Crystal, Space group, Case, Method, Remark, Result
ordered SiTe0.5S1.5, C2221, Zn at the Si position (Zn_{Si}), ML-DD-RSH-CAM, further charges may be stable, (0/−1) defect level above the top of the valence band 0.99 eV
LuNi2In2, I4/mmm, (101) surface plane, ML-r²SCAN, -, electron work function 3.75 eV
CaRuO3(O2), C2/m, -, ML-r²SCAN, -, static ε_r 10.8
Pnma Co2Si(001) on Fm-3m PbTe(100), -, -, ML-r²SCAN+rVV10, this method failed a lab check, work of separation 1.60 J m-2